A fitted model's guesses

The (001) surface of WSb6O8(SO4)2 (P-1) (from the bulk band edges) was studied in ML-hybrid DFT (HSE06), where its valence band maximum below the vacuum level equals 7.3 eV.
The (1 1 0) face of HgMg₂S₃ (Cmc2₁) (from the bulk band edges) was studied in ML-r2SCAN+rVV10, where its valence band maximum below the vacuum level equals 6.6 eV.
The (1 1 -1) face of CoTa₂O₆ (P-1) (from the bulk band edges) was studied in ML-hybrid DFT (HSE06), where its valence band maximum below the vacuum level equals 7.9 eV.
The (1 0 1) face of RbLiTiO₃ (C2/c) (from the bulk band edges) was studied in ML-hybrid DFT (HSE06), where its valence band maximum below the vacuum level equals 6.3 eV.
The (11-20) face of In₂Fe₃SnSe₄S₄ (P3m1) (from the bulk band edges) was studied in ML-r2SCAN+rVV10, where its valence band maximum below the vacuum level equals 5.1 eV.
The (1 3 1) face of Sr₆Se₅O (C2/m) (from the bulk band edges) was studied in ML-hybrid DFT (HSE06), where its valence band maximum below the vacuum level equals 4.8 eV.
The (1 1 -1) face of SrGdF₅ (C2/c) (from the bulk band edges) was studied in ML-DFT (r2SCAN), where its valence band maximum below the vacuum level equals 8.5 eV.
The (100) surface of YErSb2Pt2 (F-43m) (from the bulk band edges) was studied in ML-hybrid DFT (HSE06) (remark: 4f levels left out), where its valence band maximum below the vacuum level equals 4.0 eV.
The (11-23) face of Li₂Sn(OH)₆ (P-31m) (from the bulk band edges) was studied in ML-hybrid DFT (HSE06), where its valence band maximum below the vacuum level equals 7.5 eV.
The (1 0 1) face of ScSbO₃ (Pnma) (from the bulk band edges) was studied in ML-r2SCAN+rVV10, where its valence band maximum below the vacuum level equals 5.1 eV.
The (0 0 1) face of RhAl₃O₆ (P-1) (from the bulk band edges) was studied in ML-DFT (r2SCAN), where its valence band maximum below the vacuum level equals 6.0 eV.
The (1 0 1) face of YZr₂VO₈ (I-42m) (from the bulk band edges) was studied in ML-hybrid DFT (HSE06), where its valence band maximum below the vacuum level equals 7.0 eV.
Within ML-DFT (r2SCAN), the (0 1 2) face of BaYAlTiO₆ (Pc) (from the bulk band edges) is found to have a valence band maximum below the vacuum level of 6.0 eV.
The (10-1) surface of AlP (Ima2) (from the bulk band edges) was studied in ML-hybrid DFT (HSE06), where its valence band maximum below the vacuum level equals 6.1 eV.
Within ML-hybrid DFT (HSE06), the (1 0 0) face of CuTaO₄ (C2/m) (from the bulk band edges) is found to have a valence band maximum below the vacuum level of 8.5 eV.
Within ML-DFT (r2SCAN), the (1 1 0) face of MgBeS₂ (I-42d) (from the bulk band edges) is found to have a valence band maximum below the vacuum level of 6.5 eV.
Within ML-hybrid DFT (HSE06), the (10-10) face of SrGa₂P₂ (P6₃/mmc) (from the bulk band edges) is found to have a valence band maximum below the vacuum level of 2.7 eV.
Within ML-DFT (r2SCAN), the (1 0 0) face of SrMo₂P₂SeO₁₄ (Pa-3) (from the bulk band edges) is found to have a valence band maximum below the vacuum level of 8.5 eV.
The (10-116) surface of NaCrO2 (R-3m) (from the bulk band edges) was studied in ML-r2SCAN+U, where its valence band maximum below the vacuum level equals 4.2 eV.
Within ML-hybrid DFT (HSE06), the (0 1 0) face of TbInSiO₅ (Pbca) (from the bulk band edges) (remark: 4f levels left out) is found to have a valence band maximum below the vacuum level of 8.6 eV.
The (01-18) surface of ZnAlON (R3m) (from the bulk band edges) was studied in ML-r2SCAN+U, where its valence band maximum below the vacuum level equals 6.0 eV.
The (210) surface of Mg4HfN4 (P-43m) (from the bulk band edges) was studied in ML-DFT (r2SCAN), where its valence band maximum below the vacuum level equals 4.4 eV.
Within ML-DFT (r2SCAN), the (0 0 1) face of NaTbO₂ (C2/c) (from the bulk band edges) (remark: 4f levels left out) is found to have a valence band maximum below the vacuum level of 4.9 eV.
The (1 -1 1) face of LuY₁₇Bi₆O₃₆ (P1) (from the bulk band edges) was studied in ML-DFT (r2SCAN), where its valence band maximum below the vacuum level equals 4.8 eV.
Within ML-r2SCAN+rVV10, the (1 0 -1) face of TcSbCl₂F₁₀ (R-3m) (from the bulk band edges) is found to have a valence band maximum below the vacuum level of 9.2 eV.
Within ML-DFT (r2SCAN), the (1 1 0) face of ZrTiO₄ (I4₁md) (from the bulk band edges) is found to have a valence band maximum below the vacuum level of 7.5 eV.
Within ML-r2SCAN+U, the (0 0 1) face of SrCoF₅ (P2₁2₁2₁) (from the bulk band edges) is found to have a valence band maximum below the vacuum level of 8.6 eV.
The (10-11) face of Ga₂Bi₄O₉ (P-3c1) (from the bulk band edges) was studied in ML-DFT (r2SCAN), where its valence band maximum below the vacuum level equals 4.9 eV.
The (110) surface of Ni(BrO3)2 (P21/c) (from the bulk band edges) was studied in ML-hybrid DFT (HSE06), where its valence band maximum below the vacuum level equals 9.5 eV.
The (0001) face of Sr₃Ca₂Cu₂S₄ (P-3m1) (from the bulk band edges) was studied in ML-DFT (r2SCAN), where its valence band maximum below the vacuum level equals 3.5 eV.
Within ML-hybrid DFT (HSE06), the (1 1 0) face of Y₂MgSnO₆ (Cmc2₁) (from the bulk band edges) is found to have a valence band maximum below the vacuum level of 6.7 eV.
Within ML-DFT (r2SCAN), the (0 1 1) face of VO₂(IO₃) (Pc) (from the bulk band edges) is found to have a valence band maximum below the vacuum level of 8.2 eV.